Machine-learning estimates, not calculations

Within surrogate r2SCAN+rVV10, P-3m1 Sm2O2S(01-11) on F-43m BP(110) is found to have a work of interfacial separation of 0.9 J/m². Pm-3m LaSn3(100) on Pm-3m ScPd3(100) was studied in surrogate r2SCAN+rVV10, where its work of interfacial separation equals 3.1 J/m².